| Formula | Space group | Method | Remark | Estimated direct band gap [eV] |
|---|---|---|---|---|
| Rb(H2O)(OH) | P63/mcm | ML-r2SCAN+rVV10 | - | 4.86 |
| B₂₄H₃₀Os₇Ru₇O₄ | P-1, no. 2 | ML-HSE06 hybrid DFT | - | 1.69 |
| Hg₂GeSe₃ | C2/c, no. 15 | ML-r2SCAN+rVV10 | - | 1.37 |
| AlIrNb2O8 | P-421m | ML-HSE06 hybrid DFT | - | 2.33 |
| Sr2PuZrO6 | Fm-3m | ML-HSE06 hybrid DFT | - | 3.49 |
| Na9RhSi6O18 | R3 | ML-HSE06 hybrid DFT | - | 4.41 |
| Rb₂SnP₂ | Ibam, no. 72 | ML-r2SCAN+rVV10 | - | 1.85 |
| AuPbPSe₃ | P-1, no. 2 | ML-r2SCAN+rVV10 | - | 1.25 |
| KNi₃(HPO₄)₂(PO₄) | C2/c, no. 15 | ML-r2SCAN+U | - | 4.24 |
| CaRh₂O₄ | C2/m, no. 12 | ML-HSE06 hybrid DFT | - | 3.18 |
| TiO(SeO₄) | C2/c, no. 15 | ML-HSE06 hybrid DFT | - | 4.23 |
| La₁₁TmAl₂₀O₄₈ | Pnma, no. 62 | ML-HSE06 hybrid DFT | 4f levels left out | 5.54 |
| GeS₂ | Cmmm, no. 65 | ML-r2SCAN+rVV10 | - | 1.78 |
| TlAu₇S₇Cl₁₁ | P2₁, no. 4 | ML-HSE06 hybrid DFT | - | 1.51 |
| K6MgS4 | P63mc | ML-r2SCAN+rVV10 | - | 2.69 |
| PbCo(CO₃)F₂ | P6₃, no. 173 | ML-HSE06 hybrid DFT | - | 5.18 |